Rough figures, taken from calculations and perturbed at random

approximate HSE06 gives a tungsten–sulfur divacancy (V<sub>W</sub>–V<sub>S</sub>) in 2H-tungsten disulphide (remark: v_S–v_W(-3) may not be converged; at or just beyond a band edge in HSE06) an E(3-/2-) - E<sub>VBM</sub> of 1.84 eV.
approximate HSE06 predicts that an O-site vacancy (V<sub>O</sub>) in HZO (Pc) (ordered alloy) has an E(0/+) - E<sub>VBM</sub> of 3.79 eV.
approximate HSE06 predicts that a defect pair of interstitial F and an Y substitutional on Hf (F<sub>i</sub>–Y<sub>Hf</sub>) in monoclinic hafnia (remark: Y_Hf–F_i(+1) can rearrange into a lower defect; Y_Hf–F_i(+1) is lower with its parts further apart; the host may rearrange around Y_Hf–F_i(+1); a lower state of Y_Hf–F_i(+1) may be missing; Y_Hf–F_i(0) can rearrange into a lower defect; the host may rearrange around Y_Hf–F_i(0); Y_Hf–F_i can rearrange into a lower defect) has an E(0/+) - E<sub>VBM</sub> of 0.85 eV.
approximate HSE06 predicts that C on B's site next to S on N's site in BN (F-43m) (remark: C_B–S_N(0) can rearrange into a lower defect; C_B–S_N(-2) can rearrange into a lower defect; C_B–S_N(-2) has rearranged away from the named sites; C_B–S_N can rearrange into a lower defect) has an E(2-/0) - E<sub>VBM</sub> of 5.65 eV.
approximate HSE06 gives a defect pair of Mg at a substitutional site and Al at a substitutional site (Mg<sub>C</sub>–Al<sub>C</sub>) in carbon (Fd-3m) an E(0/+) - E<sub>VBM</sub> of 0.62 eV.
approximate HSE06 predicts that a vacancy of Al next to a vacancy of O in θ-Al2O3 (C2/m) has an E(2-/-) - E<sub>VBM</sub> of 5.36 eV.
approximate HSE06 predicts that Be on Si's site next to N on C's site in 4H-SiC (P63mc) has an E(-/0) - E<sub>VBM</sub> of 0.54 eV.
approximate HSE06 gives B on Si's site next to N on O's site in α-quartz SiO2 (P3221) (remark: B_Si–N_O(+2) has rearranged away from the named sites; the host may rearrange around B_Si–N_O(+2)) an E(+/2+) - E<sub>VBM</sub> of 0.15 eV.